# ML estimates for known or invented materials

When In solute in Pt at 800 K is calculated with ML-r²SCAN, the grain boundary segregation free energy is -0.16 eV.

When Ir solute in Ru at 650 K is calculated with ML-r²SCAN, the grain boundary segregation free energy is -0.16 eV.

When La in Ru at 850 K is calculated with ML-r²SCAN, the grain boundary segregation free energy is -1.58 eV.

We ran ML-r²SCAN on Tc solute in Cu at 800 K and found that its grain boundary segregation free energy is -0.29 eV.

When Au solute in Cu at 500 K is calculated with ML-r²SCAN, the grain boundary segregation free energy is -0.33 eV.

We ran ML-r²SCAN on Zn in Al at 500 K and found that its grain boundary segregation free energy is -0.16 eV.

We ran ML-r²SCAN on Sr in an hcp Co matrix (T = 600 K) and found that its grain boundary segregation free energy is -1.86 eV.

When Sn solute in Ta at 650 K is calculated with ML-r²SCAN, the grain boundary segregation free energy is -0.44 eV.

When F in Cu at 400 K is calculated with ML-r²SCAN, the grain boundary segregation free energy is -1.01 eV.

When Tl solute in Ir at 550 K is calculated with ML-r²SCAN, the grain boundary segregation free energy is -1.15 eV.

We ran ML-r²SCAN on Re solute in Cu at 700 K and found that its grain boundary segregation free energy is -0.26 eV.

When Re solute in Cu at 750 K is calculated with ML-r²SCAN, the grain boundary segregation free energy is -0.26 eV.